Surrogate-model predictions

Within ML-DFT-HSE06, the (Ba$_{Zr}$–Mg$_{Zr}$) defect complex in monoclinic zirconia in P2$_1$/c is found to have an E$_{bind}$ for Fermi level at the conduction band minimum (energy released on pairing) of -0.26 eV.
Within surrogate DFT-HSE06, the (Mo$_{La}$–Sc$_{Al}$) defect complex in rhombohedral perovskite lanthanum aluminate (remark: shallow levels aren't counted) is found to have a transition level ε(+2/+1) measured from the VBM of 2.46 eV.
Within ML-predicted DFT-HSE06, the (Ge$_{Si}$–Be$_{i}$) defect complex in 4H-silicon carbide in P6$_3$mc (remark: shallow levels aren't counted) is found to have a transition level ε(+2/0) measured from the VBM of 2.04 eV.
Within estimated DFT-r2SCAN, Si migration by the vacancy mechanism in CdTe in F-43m (zinc-blende, on Cd's site, paired with a vacancy of Cd, charge -2) is found to have a migration barrier of 1.88 eV.
Nb on Ga's site next to S on O's site in β-Ga2O3 in C2/m was studied in surrogate DFT-HSE06, where its E$_{bind}$ for Nb$_{Ga}^{•}$ + S$_{O}^{×}$ → (Nb$_{Ga}$–S$_{O}$)$^{•}$ (energy released on pairing) equals -0.2 eV.
Within ML-predicted DFT-HSE06, the (Li$_{i}$–Li$_{i}$) defect complex in diamond cubic silicon in Fd$\bar{3}$m is found to have an E$_{bind}$ for Li$_{i}^{•}$ + Li$_{i}^{•}$ + 2 e⁻ → (Li$_{i}$–Li$_{i}$)$^{×}$ (energy released on pairing) of -0.03 eV.
Within ML-predicted DFT-HSE06, the (C$_{Hf}$–Lu$_{Hf}$) defect complex in monoclinic hafnium oxide (remark: shallow levels aren't counted) is found to have a transition level ε(+2/+1) measured from the VBM of 0.54 eV.
Within ML-predicted DFT-HSE06, diffusion of interstitial iodine in HfZrO$_4$ (HZO) in Pc (ordered ferroelectric, +1 charge state) is found to have a migration barrier of 1.15 eV.
Within ML-DFT-HSE06, C on N's site next to Na on Si's site in Si2N2O in Cmc21 is found to have an E$_{bind}$ for C$_{N}^{×}$ + Na$_{Si}$′ → (C$_{N}$–Na$_{Si}$)′ (energy released on pairing) of 1.07 eV.
Within estimated DFT-HSE06, Hf on Si's site next to O on Si's site in α-quartz SiO2 in P3221 is found to have an E$_{bind}$ for Fermi level at the conduction band minimum (energy released on pairing) of 1.57 eV.
Ga on C's site next to Sb on C's site in C in Fd-3m was studied in ML-estimated DFT-HSE06, where its E$_{bind}$ for Ga$_{C}^{×}$ + Sb$_{C}^{•}$ → (Ga$_{C}$–Sb$_{C}$)$^{•}$ (energy released on pairing) equals 0.08 eV.
Within ML-predicted DFT-HSE06, Fe on Al's site next to Zr on Al's site in alpha-Al2O3 in R-3c is found to have an E$_{bind}$ for Fe$_{Al}$′′ + Zr$_{Al}$′ → (Fe$_{Al}$–Zr$_{Al}$)′′′ (energy released on pairing) of 0.63 eV.
Within ML-estimated DFT-r2SCAN, diffusion of interstitial arsenic in WSe$_2$ (tungsten diselenide) in P6$_3$/mmc (bulk 2H, -1 charge state) is found to have a migration barrier of 1.11 eV.
Within surrogate DFT-HSE06, C on N's site next to interstitial Al in wurtzite AlN in P63mc is found to have an E$_{bind}$ for Fermi level at the valence band maximum (energy released on pairing) of -0.35 eV.
Within ML-estimated DFT-HSE06, the (Ti$_{Ge}$–Y$_{Ge}$) defect complex in rutile germanium dioxide in P4$_2$/mnm is found to have an E$_{bind}$ for Ti$_{Ge}^{×}$ + Y$_{Ge}$′ → (Ti$_{Ge}$–Y$_{Ge}$)′ (energy released on pairing) of 0.12 eV.
The (Sc$_{Ga}$–O$_{i}$) defect complex in ZB gallium arsenide was studied in estimated DFT-HSE06, where its E$_{bind}$ for Fermi level at the valence band maximum (energy released on pairing) equals 0.35 eV.